Task: estimate the ML model of a dielectric-dependent hybrid with spin–orbit coupling result for LaScO3/SrHf0.25Sn0.75O3, pseudomorphic on SrZrO3(001) (remark: this method failed a lab check).
Answer: electron barrier from the first layer into the second -1.6 eV